Machine-learning estimates, not calculations

Ag on Ga's site next to Li on Ga's site in beta-Ga2O3 (C2/m) was studied in ML-estimated HSE06 (remark: shallow levels aren't counted), where its E(-3/-4) − E_VBM equals 3.01 eV. A S vacancy beside As on the Mo site in 2H-MoS2 was studied in surrogate HSE06 (remark: shallow levels aren't counted), where its transition level above valence band (0/-1) equals 0.39 eV. Li on Hf's site next to interstitial C in polar orthorhombic HfO2 (Pca21) was studied in ML-HSE06 (remark: shallow levels aren't counted), where its transition level above valence band (+3/+1) equals 0.8 eV. Mg on Si's site next to Mo on Si's site in Si2N2O (Cmc21) was studied in ML-estimated HSE06 (remark: shallow levels aren't counted), where its 0/-1 level, VBM-referenced equals 2.64 eV. Within ML-HSE06, the I_O-Cr_i pair in bixbyite In2O3 (remark: shallow levels aren't counted) is found to have a ε(+6/+5) − E_V of 0.08 eV. Within estimated HSE06, Al on N's site next to interstitial Li in w-AlN (remark: shallow levels aren't counted) is found to have a transition level for +5/+3 relative to the VBM of 1.4 eV. Within ML-estimated HSE06, a nearest-neighbor pair of a Mg_Hf substitution and Al replacing a Si atom in HfSiO4 (I41/amd) (remark: shallow levels aren't counted) is found to have a transition level above valence band (0/-1) of 0.88 eV. The nearest-neighbour configuration of an extra Li atom between lattice sites and the O monovacancy in alpha-Al2O3 (R-3c) was studied in ML-predicted HSE06 (remark: shallow levels aren't counted), where its transition level above valence band (+3/+1) equals 3.01 eV. Within ML-predicted HSE06, the 1NN complex of the Na_i defect with the F-on-C substitution in 4H-SiC (remark: shallow levels aren't counted) is found to have a position of the +3/+2 level above the VBM of 0.35 eV. The Cu interstitial as a nearest neighbour of Sn occupying one Ga site in zinc-blende GaAs (F-43m) was studied in ML-estimated HSE06 (remark: shallow levels aren't counted), where its thermodynamic charge transition level (+2/0) from the valence band equals 0.96 eV. Be at a Ga site paired with a C atom at an interstitial site in cubic GaP was studied in estimated HSE06 (remark: shallow levels aren't counted), where its location of ε(+1/0) above the valence band edge equals 0.65 eV. Within estimated HSE06, In on La's site next to interstitial H in A-La2O3 (remark: shallow levels aren't counted) is found to have a location of ε(-1/-3) above the valence band edge of 4.83 eV.